# Values estimated by a neural network

## amorphous SiO2/HfO2 with an oxide layer of 50% Ho and 50% Ti
ML-DFT-r2SCAN results
remark: a learned potential made the glass; this method failed a lab check; the HfO2 is largely crystalline
threshold voltage shift ΔVth: -0.169 V

## NaKLi₂Te₂ [#164]
ML-DFT-r2SCAN results
ε∞ (r2SCAN): 4.40

## LaAg₅F₈ [#119], Zr at the La position
an ML model of the study of a defect (r2SCAN, against HSE06's band edges) results
remark: further charges may be stable
defect formation energy E_f (EF at midgap, most favorable chemical potentials): 0.87 eV

## Ba₉Ra₂Mg₄CdTe₁₇ [#1]
ML-r2SCAN and r2SCAN+rVV10 results
ε_inf: 6.11

## Ca₂₄Ta₈O₄₃ [#1]
ML-DFT-HSE06 results
estimated band gap: 1.37 eV

## Zr₅MnAl₆N₁₂ [#2]
ML-r2SCAN, quasi-harmonic to first order results
r2SCAN-calculated average linear thermal expansivity at T = 300 K: 7.0 ppm/K

## LaCeMn₄Ge₄ (100) [#123]
ML-DFT-r2SCAN results
surface energy σ: 1.31 J/m2

## V4Ni2C5 [R-3m]
ML-DFT-r2SCAN results
ΔEf: -0.29 eV atom⁻¹

## CaY₂Zn₃Au₂Se [#8]
ML-DFT-r2SCAN results
ΔEf: -0.89 eV atom⁻¹

## Dy₃BeCrS₇ [#173]
an ML model of an optimally tuned hybrid with spin-orbit coupling results
remark: 4f levels left out
estimated band gap: 2.39 eV

## FeIn₂Te₄ [#121], In vacancy
ML-r2SCAN+rVV10 with HSE06 band edges results
remark: further charges may be stable
(0/-) defect level above the top of the valence band: 0.35 eV

## Sc4N2S3 [C2/m]
ML-r2SCAN+rVV10 results
conduction-band effective mass: 1.06 m0